Nb₂SiTe₄ in P2₁/c, no. 14, substitutional O on the Te site (O_Te), in the growth environment that most promotes this defect by ML-r2SCAN+rVV10 with HSE06 band edges (remark: further charges may be stable) => formation energy with Fermi level in mid gap 2.56 eV
amorphous Si₆B₃₂C₅₁N₁₁ (at.%, 2.937 g/cm3) by ML-r²SCAN (remark: a learned potential made the glass) => static dielectric constant 13.0
C₂Hf₃Pb₂(112̄0) slab in P6̄m2, no. 187 by ML-r²SCAN => work function 3.77 eV
Zr6Ti12Au3N7 in P-3 by ML-r²SCAN => bulk modulus 179 GPa
Cr(110)–Si₃N₄(101̄0) (α-silicon nitride type) interface by ML-r2SCAN+rVV10 with HSE06 band edges => electron barrier 3.61 eV
Cu2Sb on diamond(110) by ML-r²SCAN => interface energy 4.24 J/m²
HfPd₂Rh in Fm3̄m, no. 225 by ML-r2SCAN, from the Fermi surface => mean plasma frequency 4.26 eV
Fm-3m Rb2SnCl6(110) on R-3m Ba2PCl(0001), fit 2 by ML-r2SCAN+rVV10 with HSE06 band edges => valence offset (film less substrate) -3.42 eV
C₇H₇ClN₂S(2̄11) slab in P1̄, no. 2, from the bulk band edges by ML-r2SCAN+rVV10 => ionization potential 5.59 eV
amorphous Co₅₅Hf₂₅Zr₁₁Mo₉ by ML-r²SCAN (remark: a learned potential made the glass) => formation energy -0.05 eV/atom
AsBaBiS₅ in P1̄, no. 2 by ML-r²SCAN => electronic permittivity 6.09
amorphous Al73Si19Nb8 oxide by ML-r²SCAN (remark: a learned potential made the glass) => static dielectric constant 8.3